In place of calculations or measurements, all entries below give a machine-learned model's estimate of what the named method would yield. Some random noise has been added.

In estimated DFT-HSE06, the E_bind for neutral defects (energy released on pairing) associated with Hf on Ge's site next to Re on Ge's site in diamond-cubic Ge (Fd-3m) is 1.1 eV.
Result for $\mathrm{Sb_{Ge}}$–$\mathrm{Cu_{Ge}}$ in zinc-blende SiGe (F$\bar{4}$3m, #216, an ordered alloy), estimated DFT-HSE06 level, pairing energy (neutral defects, positive means attraction): 0.7 eV.
For S on Ge's site next to interstitial Au in zinc-blende SiGe (F-43m, an ordered alloy), estimated DFT-HSE06 gives the binding energy (positive if they attract) (between neutral defects) as 1.6 eV.
With estimated DFT-HSE06, the binding energy (positive if they attract) (between neutral defects) for the (Fe_i–Sn_Si) defect complex in diamond cubic Si is about 0.3 eV.
The vacancy-dopant cluster binding energy (amount by which the neutral cluster lies below all its isolated neutral parts) obtained with estimated DFT-HSE06 for a complex of one vacancy and three Be and one Mg on adjoining lattice sites in silicon-I is 6.23 eV.
With the estimated DFT-HSE06 functional, the total vacancy-dopant binding energy for a dopant-vacancy complex of composition InZn3V in diamond-cubic Ge (remark: all defects neutral) works out to 3.55 eV.
Estimated DFT-HSE06 predicts the pairing energy (neutral defects, positive = bound) for the O-Mo pair (O_i–Mo_i) in diamond cubic Si (No. 227) to be about 0.3 eV.
According to estimated DFT-HSE06, the pair binding energy for neutral pair from neutral constituents (> 0 is attractive) for a Ni–C defect pair (Ni_Si–C_Si) in diamond cubic Si equals about 0.4 eV.
Evaluating the interstitial trapping energy (energy before capture minus energy after, neutral charge states throughout) for B at an interstitial site bound to a cluster of four Mg substituted next to a vacancy in Si with estimated DFT-HSE06 gives 4.2 eV.
Question: For the Mn–Ag complex (Mn_i–Ag_Ge) in zinc blende SiGe (alloy in an ordered configuration), what is the binding energy (positive if they attract) (between neutral defects) in estimated DFT-HSE06? Answer: 1.4 eV.
System: interstitial Al next to interstitial Hf in zinc-blende SiGe (F-43m, an ordered alloy); functional: estimated DFT-HSE06; pairing energy (isolated defects minus complex) for neutral defects: 0.9 eV.
Evaluating the total binding energy for the B2NV complex in elemental silicon-I (remark: all defects neutral) with estimated DFT-HSE06 gives 3.5 eV.
Result for a monovacancy with two P substituted in its first shell in diamond cubic Si (No. 227) with an extra Na atom between lattice sites attached, estimated DFT-HSE06 level, interstitial detachment energy (cost of moving the added interstitial far from the cluster, all species neutral): 2.7 eV.
The estimated DFT-HSE06 value of the interstitial trapping energy (energy before capture minus energy after, neutral charge states throughout) for the defect in Ge made by adding one Co atom in an interstitial position to the vacancy-centred BV cluster is 3.80 eV.
The estimated DFT-HSE06 association energy for neutral defects (energy cost of separating the pair) for the Ni_Ge-Re_Ge associate in diamond-cubic germanium (Fd-3m) is about 0.7 eV.
System: the complex formed by an As substitutional and a Zr substitutional in α-Ge; functional: estimated DFT-HSE06; binding energy (positive if they attract) (between neutral defects): 1.43 eV.
For the E_b for neutral pair from neutral constituents (isolated defects minus complex) for the Mo_{i}-Br_{Ge} associate in Ge (germanium), the estimated DFT-HSE06 value is 2.11 eV.
Estimated DFT-HSE06 predicts the total complex binding energy (summed formation energies of the neutral constituents minus that of the neutral cluster) for a vacancy with three Mg and one Be on neighbouring lattice sites in diamond cubic silicon (Fd-3m, #227) to be 6.1 eV.
